Calculated results with some random noise added

Sc replacing a Si atom next to a C atom at an interstitial site in 4H-SiC was studied in approximate HSE06, where its binding energy (positive if they attract) (Sc_Si(-1) + C_i(-1) → Sc_Si–C_i(-2)) equals 0.41 eV.